Surrogate-model predictions

crystal  theory  remark  result
Ga<sub>2</sub>AsP (112) [zincblende (110)] deposited on AgI (110)  ML-estimated r2SCAN+rVV10  -  work of separation (WoS) 0.55 J m⁻²
CsAuCl<sub>3</sub> (112) deposited on RbDyO<sub>2</sub> (10-14)  ML-estimated r2SCAN+rVV10  -  work of separation (WoS) 0.41 J m⁻²
PtCoO<sub>2</sub> (01-12) deposited on Ba<sub>2</sub>BiSbO<sub>6</sub> (11-20)  ML-estimated r2SCAN+rVV10  this method failed a lab check: work of separation  work of separation (WoS) 1.2 J m⁻²
VTc (111) deposited on hexagonal ZnS (10-10)  ML-estimated r2SCAN+rVV10  this method failed a lab check: work of separation  work of separation (WoS) 2.05 J m⁻²
SrSi<sub>6</sub>N<sub>8</sub> (010) deposited on CaMgC<sub>2</sub>O<sub>6</sub> (10-14)  ML-estimated r2SCAN+rVV10  -  work of separation (WoS) 1.64 J m⁻²
Ca(111) on NiGe(011) (MnP structure)  ML-estimated r2SCAN+rVV10  this method has passed no lab check, and failed one on pairs that react  interfacial cleavage energy 2.41 J m⁻²
TmTl (100) deposited on YScO<sub>3</sub> (100)  ML-estimated r2SCAN+rVV10  this method failed a lab check: work of separation  work of separation (WoS) 2.02 J m⁻²
P-3m1 Ni2In3(10-10) on I4/mmm BaO2(110)  ML-estimated r2SCAN+rVV10  this method failed a lab check: work of separation  work of separation (WoS) 0.73 J m⁻²